Predictions of a model fitted to DFT for possibly hypothetical materials (not simulated directly).

Calculations on a film of Cmcm ZrSi<sub>2</sub>(021) on P-43m Cu<sub>3</sub>TaS<sub>4</sub>(100) with ML-r2SCAN+rVV10 (remark: this method failed a lab check) yield a work of interfacial separation of 0.84 J/m².
With ML-r2SCAN+rVV10, we obtain for P6422 TaSi2(10-10) on Fd-3m ZrMo2(111) (remark: this method failed a lab check) a work of interfacial separation of 5.25 J/m².
With ML-r2SCAN+rVV10, we obtain for a film of Fd-3m La<sub>2</sub>Zr<sub>2</sub>O<sub>7</sub>(110) on P6<sub>3</sub>/mmc V<sub>2</sub>GaC(0001) (remark: this method failed a lab check) a work of interfacial separation of 1.70 J/m².
Calculations on a film of I4<sub>1</sub>/amd ThCl<sub>4</sub>(101) on Cmcm CaSO<sub>4</sub>(100) with ML-r2SCAN+rVV10 (remark: this method failed a lab check) yield a work of interfacial separation of 0.38 J/m².
Calculations on a film of Fm-3m TaC(100) on P-3m1 ZrTe<sub>2</sub>(0001) with ML-r2SCAN+rVV10 (remark: this method failed a lab check) yield a work of interfacial separation of 0.83 J/m².
With ML-r2SCAN+rVV10, we obtain for a film of Fm-3m Ag(111) on I4/mcm CoSn<sub>2</sub>(110) (remark: this method failed a lab check) a work of interfacial separation of 1.75 J/m².
With ML-r2SCAN+rVV10, we obtain for a film of P6<sub>3</sub>/mmc Ta<sub>2</sub>AlC(0001) on R-3m CuInO<sub>2</sub>(01-12) (remark: this method failed a lab check) a work of interfacial separation of 3.48 J/m².
With ML-r2SCAN+rVV10, we obtain for a film of Fm-3m Rh(100) on Pm-3m TlCl(100) (remark: this method failed a lab check) a work of interfacial separation of 0.91 J/m².
With ML-r2SCAN+rVV10, we obtain for a film of P6<sub>3</sub>/mmc Lu(0001) on P2/c Lu<sub>2</sub>WO<sub>6</sub>(001) (remark: this method failed a lab check) a work of interfacial separation of 3.37 J/m².
With ML-r2SCAN+rVV10, we obtain for a film of P2<sub>1</sub>/c NdPO<sub>4</sub>(001) on F-43m InNiSb(110) (remark: this method failed a lab check) a work of interfacial separation of 0.65 J/m².
With ML-r2SCAN+rVV10, we obtain for a film of F-43m BP(110) on P-3m1 SnS<sub>2</sub>(0001) (remark: this method failed a lab check) a work of interfacial separation of 0.27 J/m².
Calculations on a film of I4/mcm Zr<sub>2</sub>Ni(101) on P2<sub>1</sub>/c HfO<sub>2</sub>(11-1) with ML-r2SCAN+rVV10 (remark: this method failed a lab check) yield a work of interfacial separation of 2.18 J/m².
Calculations on a film of Pnma Co<sub>2</sub>Si(001) on P-4m2 AlInAs<sub>2</sub>(100) [zincblende (110)] with ML-r2SCAN+rVV10 (remark: this method failed a lab check) yield a work of interfacial separation of 2.21 J/m².
With ML-r2SCAN+rVV10, we obtain for a film of Pmmn Cu<sub>3</sub>Sn(001) on Fm-3m CrN(100) (remark: this method failed a lab check) a work of interfacial separation of 1.34 J/m².
With ML-r2SCAN+rVV10, we obtain for R-3 Zn2SiO4(11-20) on R-3c Al2O3(0001), fit 2 (remark: this method failed a lab check) a work of interfacial separation of 1.65 J/m².
With ML-r2SCAN+rVV10, we obtain for a film of P-3m1 PtSe<sub>2</sub>(0001) on Fm-3m TiN(100) (remark: this method failed a lab check) a work of interfacial separation of 0.94 J/m².
With ML-r2SCAN+rVV10, we obtain for a film of F-43m AlSb(110) on Cmc2<sub>1</sub> K<sub>2</sub>S<sub>3</sub>(100), lattice match 4 (remark: this method failed a lab check) a work of interfacial separation of 0.78 J/m².
Calculations on a film of Pm-3m FeNi<sub>3</sub>(110) on C2/c Ta<sub>2</sub>O<sub>5</sub>(100) with ML-r2SCAN+rVV10 (remark: this method failed a lab check) yield a work of interfacial separation of 1.65 J/m².
With ML-r2SCAN+rVV10, we obtain for a film of Pnma LaYO<sub>3</sub>(100) on Fd-3m Si(111) (remark: this method failed a lab check) a work of interfacial separation of 1.90 J/m².
With ML-r2SCAN+rVV10, we obtain for a film of P-3m1 CaZn<sub>2</sub>P<sub>2</sub>(0001) on P6<sub>3</sub>mc InN(0001)A (remark: this method failed a lab check) a work of interfacial separation of 1.80 J/m².
Calculations on P-4m2 InGaSb2(100) [zincblende (110)] on F-43m InP(100) with ML-r2SCAN+rVV10 (remark: this method failed a lab check) yield a work of interfacial separation of 1.20 J/m².
Calculations on a film of Fm-3m NaCl(100) on Cmc2<sub>1</sub> Si<sub>2</sub>N<sub>2</sub>O(110) with ML-r2SCAN+rVV10 (remark: this method failed a lab check) yield a work of interfacial separation of 0.85 J/m².
With ML-r2SCAN+rVV10, we obtain for a film of Cmcm InBr(010) on Pm-3m NiAl(110) (remark: this method failed a lab check) a work of interfacial separation of 0.66 J/m².
With ML-r2SCAN+rVV10, we obtain for Fm-3m CaSe(100) on I41/a SrZnF4(112) (remark: this method failed a lab check) a work of interfacial separation of 1.00 J/m².